Estimated by a model fitted to DFT

At the ML-estimated HSE06 level, the nearest-neighbour configuration of a vacant Zr site and the Al-on-Zr substitution in m-ZrO2 shows a complex binding energy, Al_Zr(-1) + v_Zr(-4) → Al_Zr–v_Zr(-5) of 0.08 eV.
According to surrogate HSE06, the 1NN complex of Al occupying one Ga site with a vacancy on the Ga sublattice in cubic GaAs has a binding energy for Al_Ga(0) + v_Ga(-3) → Al_Ga–v_Ga(-3) of 0.03 eV.
At the ML-estimated HSE06 level, an Al_Zn substitution next to arsenic replacing a zinc atom in zinc-blende ZnSe shows a binding energy (positive if they attract) (Al_Zn(+1) + As_Zn(0) → Al_Zn–As_Zn(+1)) of 0.19 eV.
At the ML-HSE06 level, the Cr interstitial with the As_Si substitutional defect as its nearest neighbour in 3C-SiC shows an energy gain upon As_Si(+1) + Cr_i(0) → As_Si–Cr_i(+1) of 0.16 eV.
According to ML-HSE06, Zn replacing a Si atom next to a vacant O site in alpha-quartz SiO2 has a binding energy of the pair in charge state +1 of 4.08 eV.
At the estimated HSE06 level, an extra Cr atom between lattice sites directly beside one In atom in place of a host Al atom in w-AlN shows a binding energy evaluated at the valence band's top of 0 eV.
At the ML-HSE06 level, the nearest-neighbour configuration of a single O atom replacing N and the O monovacancy in orthorhombic Si2N2O shows a binding energy (positive if they attract) (between neutral defects) of 0.88 eV.
According to ML-predicted HSE06, Si on the Ga sublattice and Be at a site normally held by Zn side by side in crystalline InGaZnO4, with Ga and Zn ordered in rows has a binding energy for E_F pinned at mid-gap of 0.07 eV.
At the estimated HSE06 level, a Be_Al substitution paired with Sc at an Al site in α-Al2O3 shows a binding energy at E_F = the conduction band's bottom of -0.04 eV.
At the surrogate HSE06 level, the nearest-neighbour configuration of substitutional In on the Ge site and a single Ni interstitial in quartz-type GeO2 shows a reaction energy gain for In_Ge(-1) + Ni_i(+1) → In_Ge–Ni_i(0) of 1.2 eV.
At the ML-HSE06 level, Fe on Zn's site next to interstitial Zn in wurtzite ZnO [P63mc] shows a complex binding energy for total charge +2 of 0.76 eV.
According to estimated HSE06, the 1NN complex of a single Si atom replacing Hf with W substituting for Hf in polar orthorhombic HfO2 has a stabilization energy of the pair in Si_Hf(-2) + W_Hf(-1) → Si_Hf–W_Hf(-3) of 0.04 eV.
According to ML-predicted HSE06, a pair made of an interstitial vanadium atom and Te on a lattice site in elemental silicon has a binding energy (positive if they attract) (between neutral defects) of 0.98 eV.
At the ML-predicted HSE06 level, a complex of interstitial H and a N interstitial in rock-salt MgO shows a binding energy evaluated at the valence band's top of -0.72 eV.
At the ML-predicted HSE06 level, Hf on Si's site next to Sc on Si's site in β-Si3N4 shows a binding energy (positive if they attract) (Hf_Si(0) + Sc_Si(-1) → Hf_Si–Sc_Si(-1)) of -0.02 eV.
According to estimated HSE06, the C_In-P_In pair in ZB InP has an association energy for C_In(-1) + P_In(0) → C_In–P_In(-1) of 0.92 eV.